# Surrogate-model predictions for possibly hypothetical materials

1. BaSe6ON8 [#44]: ML-r2SCAN meta-GGA (remark: without LO-TO splitting) top zone-centre optical mode 1593 1/cm
2. Cs3CoCl5 [#140]: ML-r2SCAN+U+rVV10 (remark: without LO-TO splitting) top zone-centre optical mode 317 1/cm
3. K2InGaSn4 [#122]: ML-r2SCAN meta-GGA (remark: without LO-TO splitting) top zone-centre optical mode 212 1/cm
4. NaLiMnO2 [#12]: ML-r2SCAN+U (remark: without LO-TO splitting) top zone-centre optical mode 601 1/cm
5. MgY3Fe3TiO12 [#146]: ML-r2SCAN+U (remark: without LO-TO splitting) top zone-centre optical mode 726 1/cm
6. ScTeBr [#129]: ML-r2SCAN+rVV10 (remark: without LO-TO splitting) top zone-centre optical mode 268 1/cm
7. magnesium silicon diphosphide [#122]: ML-r2SCAN meta-GGA (remark: without LO-TO splitting) top zone-centre optical mode 482 1/cm
8. tribasic magnesium phosphate [#14]: ML-r2SCANh (remark: without LO-TO splitting) top zone-centre optical mode 1179 1/cm